ML-GGA-PBEsol gives rhombohedral Ba2PtZn6Al (R-3m) a bulk modulus of 60 GPa.